Estimated by a model fitted to DFT

At the ML-DFT (r2SCAN) level, Lu migration by the vacancy mechanism in SiC (F-43m) (3C, on Si's site, paired with a vacancy of Si, charge 0) shows a migration barrier of 5.63 eV.